Surrogate-model predictions for known or invented materials.

Q: What does ML-r²SCAN+rVV10 give for P42/mnm MgF2(110) on I4/mmm Bi2O2Se(112)?
A: The shortest distance across is 2.2 Å.

Task: estimate the ML-r²SCAN result for Al₅In₄As₃P₆ (I4₁/amd, No. 141).
Answer: distance to the next conduction band 0.0 eV

Task: estimate the ML-r²SCAN result for Ti₅PdMn₆ (Immm, No. 71).
Answer: resistivity times mean free path along best axis 10 ×10⁻¹⁶ Ω m²

Task: estimate the ML-r²SCAN result for Mg7Se2 (P-3m1).
Answer: daylight through a 10 nm film 24 %

Task: estimate the ML-r²SCAN result for ZrTi4Mn5 (P4/mmm).
Answer: mean sound speed 3.1 km/s

Task: estimate the ML-r²SCAN result for Sc₃Rh₂Zn (P4/mmm, No. 123).
Answer: mean sound speed 3.3 km/s

Task: estimate the ML-r²SCAN+U+rVV10 result for Mn3TeO8 (R-3m).
Answer: Debye temperature of the mean phonon frequency 794 K

Task: estimate the ML-r²SCAN result for Ti₄CuB₃ (Im-3m, No. 229).
Answer: largest atomic moment 0.33 μB